formula & symmetry & case & method & remark & result \\
\hline
CuAlTiS$_4$ & Imma & (011) surface plane & ML-RPBE & - & H adsorption energy (RPBE) -0.31 eV \\
LiPb$_2$ReO$_6$ & P2$_1$/c & - & ML-r2SCAN meta-GGA & - & static dielectric constant 54.5 \\
amorphous As$_8$Ge$_{14}$Se$_{78}$ & - & - & ML-r²SCAN+D3 & a learned potential made the glass & per-atom formation energy -0.05 eV per atom \\
MnGa$_2$Si$_3$ & P2$_1$/c & (10$\bar{1}$) surface plane & ML-r2SCAN meta-GGA & - & γ$_{surf}$ 1.01 J/m^2 \\
amorphous La60Zr40 oxynitride with 30% N & - & - & ML-r2SCAN meta-GGA & a learned potential made the glass & static relative permittivity 26.9 \\
C$_{18}$H$_{16}$ & P2$_1$/c & (10$\bar{2}$) surface plane & ML-r2SCAN meta-GGA & - & γ$_{surf}$ 0.04 J/m^2 \\
amorphous Hf$_{0.89}$Al$_{0.11}$O$_x$N$_y$ (N/(N+O) = 0.46) & - & - & ML-r²SCAN with HSE06's shift & a learned potential made the glass; this method failed a lab check & predicted optical band gap E$_g$ from the Tauc plot 3.36 eV \\
W$_{0.7}$B$_{0.3}$ glass & - & - & ML-r2SCAN meta-GGA & a learned potential made the glass & mass density (ρ) 16.45 g cm⁻³ \\
Cd2AgHgS4O16 & P1 & - & ML-PBE0 & - & static dielectric constant 8.9 \\
YbFe$_3$CoSb$_{12}$ & P4mm & - & ML-r2SCAN meta-GGA & - & plasma energy ħω_p 1.63 eV \\
Ti3Te2 & I4/mmm & - & ML-r²SCAN+rVV10 & - & bulk modulus B 48.6 GPa \\
LiAsTeO$_6$ & P4$_2$nm & - & ML-r2SCAN meta-GGA & - & bulk modulus B 173 GPa \\
Li$_3$Sc$_3$HfSe$_8$ & R$\bar{3}$m & - & ML-r2SCAN meta-GGA & - & electron effective mass 0.63 m₀ \\
Ca$_3$Si$_8$P$_{14}$ & P2$_1$/c & - & ML-r2SCAN meta-GGA & - & electron effective mass 0.83 m₀ \\
Rb3F4 & R-3m & - & ML-r2SCAN meta-GGA & - & electron effective mass 14.8 m₀ \\
VCoSi–Si (111) interface & - & - & ML-r²SCAN with HSE06 band edges & this method failed a lab check & Schottky barrier Φ$_n$ 0.52 eV \\
Pb$_2$OBrF & Cmme & - & ML-HSE06 hybrid DFT & - & predicted band gap 3.34 eV \\
Ti$_7$As$_{17}$ & C2/m & (110) surface plane & ML-r2SCAN meta-GGA & - & γ$_{surf}$ 0.79 J/m^2 \\
junction between β-Al$_{1.25}$In$_{0.25}$Ga$_{0.5}$O$_3$ and β-(Al$_{0.25}$Ga$_{0.75}$)$_2$O$_3$, coherently strained to (010)-oriented β-Al$_{1.5}$Ga$_{0.5}$O$_3$ & - & - & an ML model of a dielectric-dependent hybrid with spin–orbit coupling & this method failed a lab check & VBO (β-Al$_{1.25}$In$_{0.25}$Ga$_{0.5}$O$_3$ − β-Al$_{0.5}$Ga$_{1.5}$O$_3$) -0.18 eV \\
LuNbO$_4$ (010) [C2/c] on a SnO$_2$ (100) [P4$_2$/mnm] substrate & - & - & ML-r²SCAN+rVV10 with HSE06 band edges & - & VBO (LuNbO$_4$ − SnO$_2$) 0.18 eV \\
CsCu2VSe2S2 & Ama2 & (010) surface & ML-r2SCAN meta-GGA & - & VBM depth below vacuum 3.92 eV \\
BaCu13 & Fm-3c & - & ML-r2SCAN meta-GGA & - & formation energy from the elements 0.01 eV per atom \\
Yb2Ti2O7 & Fd-3m & - & ML-r2SCAN meta-GGA & - & effective mass of a hole (m*$_h$) 4.1 m₀ \\
SrCuS2 & P4/nmm & - & ML-r2SCAN meta-GGA & - & bulk modulus B 60 GPa \\